Surrogate-model predictions

compound  theory  remark  W_sep [J/m²]
Fm-3m Ag(100) on P4132 Nb3Al2C(100)  estimated r2SCAN+rVV10  -  2.44
hexagonal Ti3Se4(10-10)/monoclinic NbAs2(20-1) interface  estimated r2SCAN+rVV10  -  1.54
hexagonal PtSn(10-10)/orthorhombic VB(111) interface  estimated r2SCAN+rVV10  -  2.16
orthorhombic YSi(001)/tetragonal SnO2(100) interface  estimated r2SCAN+rVV10  this method failed a lab check: work of separation  2.04
tetragonal Zr2Ni(211)/orthorhombic Pd3Te2(010) interface  estimated r2SCAN+rVV10  -  3.33
hexagonal Zr(10-11)/trigonal HfS2(0001) interface  estimated r2SCAN+rVV10  this method failed a lab check: work of separation  2.35
cubic YPt2(110)/tetragonal InGaSb2(112) [zincblende (110)] interface  estimated r2SCAN+rVV10  this method failed a lab check: work of separation  2.12
orthorhombic NiB(010)/tetragonal PdS(001) interface  estimated r2SCAN+rVV10  this method failed a lab check: work of separation  1.88
hexagonal TiB2(10-12)/cubic AgCl(100) interface  estimated r2SCAN+rVV10  this method failed a lab check: work of separation  2.37
F-43m LiZnN(100) on I41/a ZrGeO4(001)  estimated r2SCAN+rVV10  -  1.05
I4/mcm Ir3Si(101) on Im-3m Nb(110)  estimated r2SCAN+rVV10  -  5.7
Fm-3m Cu(110) on F-43m YNiSb(110)  estimated r2SCAN+rVV10  this method failed a lab check: work of separation  2.56
orthorhombic BaPdS2(010)/hexagonal YCuO2(10-10) interface  estimated r2SCAN+rVV10  -  0.75
hexagonal Nb2GaC(0001)/cubic NdHg(111) interface  estimated r2SCAN+rVV10  -  3.03
cubic Ni(100)/trigonal IrGe4(10-10) interface  estimated r2SCAN+rVV10  -  3.64
hexagonal Ti3Al(0001)/tetragonal TiAl(001) interface  estimated r2SCAN+rVV10  -  4.38
tetragonal PtS(101)/monoclinic SrGeO3(10-1) interface  estimated r2SCAN+rVV10  -  0.71
cubic BaSe(100)/cubic RuGe(100) interface  estimated r2SCAN+rVV10  -  1.5
hexagonal ScTe(10-11)/tetragonal CuAu(001) interface  estimated r2SCAN+rVV10  -  2.47
cubic NbN(100)/tetragonal ZrSiS(001) interface  estimated r2SCAN+rVV10  -  1.26
monoclinic CuAl(10-1)/cubic CuAu3(100) interface  estimated r2SCAN+rVV10  -  3.12
tetragonal In(101)/tetragonal Nb5Ge3(101) interface  estimated r2SCAN+rVV10  -  2.36
rhombohedral MoB2(10-14)/cubic Pd3Sn(100) interface  estimated r2SCAN+rVV10  -  3.5
Fm-3m Ag(111) on F-43m GaAs(110)  estimated r2SCAN+rVV10  this method failed a lab check: work of separation  1.13
tetragonal ZnIn2Se4(001)/cubic PtP2(100) interface  estimated r2SCAN+rVV10  -  1.04
Fm-3m Co(100) on C2/m NbTe2(10-1)  estimated r2SCAN+rVV10  -  1.51
I4/mmm TiAl3(101) on I4/mmm Mn2Au(001)  estimated r2SCAN+rVV10  -  3.3
Fm-3m Al(100) on P63/mmc RhTe(10-10)  estimated r2SCAN+rVV10  -  1.59
hexagonal YGa2(10-11)/rhombohedral RbYS2(0001) interface  estimated r2SCAN+rVV10  this method failed a lab check: work of separation  0.26
orthorhombic GaO2H(100)/cubic PbS(100) interface  estimated r2SCAN+rVV10  -  0.33
P6/mmm AlB2(0001) on Cmc21 Rb2S3(010)  estimated r2SCAN+rVV10  this method failed a lab check: work of separation  1.65
cubic LaBi(100)/tetragonal Ba4Sb2O(001) interface  estimated r2SCAN+rVV10  this method failed a lab check: work of separation  0.45